Estimated by a model fitted to DFT

We ran ML-estimated r²SCAN+rVV10 on the LuRh2(111) [Fd-3m]/HfO2(110) [Fm-3m] interface (remark: this method failed a lab check: work of separation) and found that its ideal work of separation is 2.19 J/m^2.
We ran ML-estimated r²SCAN+rVV10 on P213 OsSi(100) on Pna21 BeSiN2(010) and found that its ideal work of separation is 3.56 J/m^2.